| crystal | symmetry | case | functional | remark | result |
|---|---|---|---|---|---|
| Ba3S2SeSr3Te3 | C2/m, monoclinic | - | ML-r2SCAN+rVV10 | - | average electron effective mass 0.4 m0 |
| Zr3Cu4Si2 on 6H-SiC(000-1) | - | - | ML-r2SCAN with HSE06 band edges | this method failed a lab check | n-type Schottky barrier height 0.6 eV |
| barium strontium oxide (Ba3Sr4O7) | Immm, orthorhombic | - | ML-DFT-r2SCAN | - | static dielectric constant ε0 36 |
| palladium sulfide (Pd5S8) | F-43m, cubic | - | ML-r2SCAN+rVV10 | - | shear modulus G 21 GPa |
| GeS2 | P2_1/c, monoclinic | Ge-site N | ML-DFT-HSE06 | further charges may be stable | (0/+1) thermodynamic transition level above the valence band edge 1.4 eV |
| CuNb3O4Cl2 | Amm2 | - | ML-DFT-r2SCAN | - | shear modulus G 38 GPa |
| Ga-Ge metallic glass (14 at.% Ge, balance Ga) | - | - | an ML model of a learned potential | - | density ρ 4.8 g/cm³ |
| La-Co-Au compound La5CoAu2 | Pbam, orthorhombic | (041) slab | ML-DFT-r2SCAN | - | surface formation energy 0.8 J/m² |